A fitted model's guesses for materials that may not exist (not simulated directly):

## rhombohedral Zn2InPSe2 [R3m]
ML-r2SCAN+rVV10 results
estimated energy gap: 1.40 eV